formula & symmetry & functional & absorptive part of the interband relative permittivity at 5 eV \\
\hline
calcium nickel telluride (Ca$_{2}$NiTe) & R$\bar{3}$m & ML-r²SCAN+rVV10 & 5.46 \\
barium palladium arsenide (Ba$_{2}$Pd$_{3}$As$_{5}$) & Ibam & ML-DFT (r2SCAN) & 7.28 \\
Hf-Fe-Cu compound HfFeCu$_{2}$ & P1 & ML-DFT (r2SCAN) & 9.3 \\
Cr-Pd-Pt compound Cr$_{5}$Pd$_{5}$Pt$_{2}$ & C2/m & ML-DFT (r2SCAN) & 6.75 \\
Tb-Y-Mg-In compound Tb$_{2}$YMgIn$_{2}$ & P1 & ML-DFT (r2SCAN) & 7.26 \\
Ba2Zn5Fe & Cmcm & ML-DFT (r2SCAN) & 4.12 \\
chromium iridium germanide (Cr$_{2}$IrGe) & F$\bar{4}$3m & ML-DFT (r2SCAN) & 11.4 \\
Y-In-Sn compound YInSn & Cmcm & ML-DFT (r2SCAN) & 7.09 \\
Sr-Ca-Dy-Mg compound Sr$_{6}$Ca$_{3}$Dy$_{4}$Mg$_{2}$ & Pmm2 & ML-DFT (r2SCAN) & 2.47 \\
Ti3AsC & P4/mbm & ML-DFT (r2SCAN) & 10.4 \\
Ti-Bi-Pt compound TiBiPt$_{2}$ & Immm & ML-DFT (r2SCAN) & 9.2 \\
strontium tin germanide (SrSnGe) & P6$_{3}$/mmc & ML-DFT (r2SCAN) & 6.58 \\
La-Cu-Al compound LaCuAl & P$\bar{6}$m2 & ML-DFT (r2SCAN) & 7.67 \\
barium iridium silicide (BaIrSi) & P2$_{1}$/c & ML-DFT (r2SCAN) & 6.00 \\
Se$_{4}$SnTe & C2/m & ML-r²SCAN+rVV10 & 8.07 \\
Sr3LaTe4 & Cmmm & ML-r²SCAN+rVV10 & 7.69 \\
Cr$_{3}$CuGa$_{10}$Ni$_{27}$Sr & P4/mmm & ML-DFT (r2SCAN) & 7.22 \\
Y-Cu-Ga compound YCu$_{2}$Ga$_{2}$ & I4/mmm & ML-DFT (r2SCAN) & 8.6 \\
CaLaMgInGa4 & P-62m & ML-DFT (r2SCAN) & 5.58 \\
ordered Ta$_{0.5}$Nb$_{0.5}$W & F$\bar{4}$3m & ML-DFT (r2SCAN) & 22.6 \\
Ga$_{6}$GeNi$_{4}$Pt$_{2}$Zn & P4mm & ML-DFT (r2SCAN) & 9.9 \\
Li-Ta-Os compound LiTa$_{3}$Os$_{4}$ & Im$\bar{3}$m & ML-DFT (r2SCAN) & 17.4 \\
LaCu3Rh2 & P6/mmm & ML-DFT (r2SCAN) & 6.83 \\
La$_{8}$Po$_{15}$Sc$_{4}$Th$_{3}$ & P2$_{1}$2$_{1}$2$_{1}$ & ML-DFT (r2SCAN) & 10.0 \\